Surrogate-model predictions

- rock-salt TiC, substitutional Cd on the C sublattice diffusing with a C vacancy: surrogate r2SCAN activation energy for migration 4.63 eV
- CoSi2, Co-site As with an adjacent Co vacancy, fluorite-type: ML-estimated r2SCAN rate-limiting migration barrier 2.79 eV
- baddeleyite (ZrO2), In on Zr's site next to Li on Zr's site: ML-predicted HSE06 (remark: shallow levels aren't counted) transition level below conduction band (-1/-2) 3.83 eV
- silicon, extra, interstitial carbon atom paired with an extra, interstitial chromium atom: surrogate HSE06 binding energy (positive if they attract) (between neutral defects) 2.21 eV
- C, As(C) diffusing via V(C) [+1], diamond-cubic: surrogate r2SCAN activation energy for migration 8.83 eV
- polar orthorhombic HfO2 (space group Pca21), complex of the As-on-O substitution and Y occupying one Hf site at nearest-neighbour separation: ML-predicted HSE06 binding energy of the complex formed via As_O(+7) + Y_Hf(-1) → As_O–Y_Hf(+6) 1.53 eV
- alpha-quartz SiO2 (space group P3221), Sn_Si substitution beside an As_O substitution: ML-predicted HSE06 (remark: shallow levels aren't counted) energy of the -1/-2 transition below the conduction band bottom 0.1 eV
- 3C-SiC, single N interstitial in the first coordination shell of the Sn_Si substitutional defect: surrogate HSE06 (remark: shallow levels aren't counted) +1/0 thermodynamic level (from VBM) 1.08 eV
- alpha-Al2O3 (space group R-3c), W atom occupying an Al site beside Ge replacing an Al atom: ML-predicted HSE06 binding energy (positive if they attract) (Fermi level at mid-gap) -0.35 eV
- wurtzite AlN (space group P63mc), H atom at an interstitial site beside substitutional Re on the Al sublattice: estimated HSE06 energy gain upon Re_Al(0) + H_i(-1) → Re_Al–H_i(-1) 0.8 eV
- bulk 2H-MoS2, Se substituting for S next to interstitial Ni: surrogate HSE06 binding energy (positive if they attract) (Se_S(0) + Ni_i(+1) → Se_S–Ni_i(+1)) -0.08 eV
- wurtzite GaN, Zr substituting Ga and migrating via a Ga vacancy, q = -2: ML-estimated r2SCAN migration barrier 2.4 eV
- zinc-blende GaSb, Ag on Ga's site next to Ga on Sb's site: ML-predicted HSE06 (remark: shallow levels aren't counted) E(0/-1) − E_VBM 0.19 eV
- hafnon, HfSiO4, Hf monovacancy directly beside Zr occupying one Si site: estimated HSE06 (remark: shallow levels aren't counted) thermodynamic -2/-4 level above the valence band 2.4 eV
- zinc-blende GaAs, Cd_Ga substitutional defect paired with one N atom in place of a host As atom at nearest-neighbour distance: ML-predicted HSE06 binding energy associated with Cd_Ga(-1) + N_As(0) → Cd_Ga–N_As(-1) 0.49 eV
- wurtzite ZnO, nearest-neighbour pair of Sn substituting for Zn and the N_i defect: estimated HSE06 binding energy (positive if they attract) (between neutral defects) 2.03 eV